# Estimates from a network trained on simulations for materials that may not exist

Calculations on Mg on In's site in In2AsP (space group R3m) with ML-r²SCAN+rVV10 with HSE06 band edges (remark: further charges may be stable) yield a (1-/0) defect level above the top of the valence band of 0.03 eV.
With ML-r²SCAN+rVV10, we obtain for melt-quenched amorphous 55.4SnO2-29.7HfO2-12.3ZnO-2.6Ga2O3 (mol%) (remark: a learned potential made the glass) an elastic modulus (E) of 131 GPa.
With ML-r²SCAN, we obtain for Ni3Cr2Ga2 (space group No. 139) a bulk modulus B_0 of 154 GPa.
With ML-r²SCAN, we obtain for melt-quenched amorphous 64La2O3-36Ga2O3 (mol%) (remark: a learned potential made the glass) an estimated E_g including tail states of 3.76 eV.